a-(Ta2O5)0.25(TiO2)0.425(PbO)0.325 | ML-r2SCAN with HSE06's shift (remark: a learned potential made the glass; this method failed a lab check) | estimated Tauc optical gap: 4.0 eV
a-(Nb2O5)0.52(Al2O3)0.48 | ML-r2SCAN with HSE06's shift (remark: a learned potential made the glass; this method failed a lab check) | estimated Tauc optical gap: 4.3 eV
a-Ge6Sb70S24 (at.%) | ML-r2SCAN with HSE06's shift (remark: a learned potential made the glass; this method failed a lab check) | estimated Tauc optical gap: 0.3 eV
amorphous Sc83Si17 oxide | ML-r2SCAN with HSE06's shift (remark: a learned potential made the glass; this method failed a lab check) | estimated Tauc optical gap: 5.6 eV
a-(Ta2O5)0.342(SiO2)0.376(ZnO)0.282 | ML-r2SCAN with HSE06's shift (remark: a learned potential made the glass; this method failed a lab check) | estimated Tauc optical gap: 4.9 eV
amorphous Hf77Zn18Sc5 oxynitride with 82% N | ML-r2SCAN with HSE06's shift (remark: a learned potential made the glass; this method failed a lab check) | estimated Tauc optical gap: 2.8 eV
a-(In2O3)0.681(WO3)0.23(Ga2O3)0.088 | ML-r2SCAN with HSE06's shift (remark: a learned potential made the glass; this method failed a lab check) | estimated Tauc optical gap: 3.0 eV
a-(ZrO2)0.431(Nb2O5)0.203(TiO2)0.261(Ta2O5)0.105 | ML-r2SCAN with HSE06's shift (remark: a learned potential made the glass; this method failed a lab check) | estimated Tauc optical gap: 4.3 eV
amorphous Ta64P23Mo13 oxynitride with 14% N | ML-r2SCAN with HSE06's shift (remark: a learned potential made the glass; this method failed a lab check) | estimated Tauc optical gap: 3.8 eV
amorphous Ta60Hf26Ti14 oxide | ML-r2SCAN with HSE06's shift (remark: a learned potential made the glass; this method failed a lab check) | estimated Tauc optical gap: 4.5 eV
a-(Al2O3)0.275(In2O3)0.174(HfO2)0.319(ZnO)0.232 | ML-r2SCAN with HSE06's shift (remark: a learned potential made the glass; this method failed a lab check) | estimated Tauc optical gap: 3.9 eV
melt-quenched amorphous hafnium titanium niobium lanthanum oxide (Hf₀.₃₆Ti₀.₂₂Nb₀.₂₂La₀.₂O₂.₀₁) | ML-r2SCAN with HSE06's shift (remark: a learned potential made the glass; this method failed a lab check) | estimated Tauc optical gap: 4.4 eV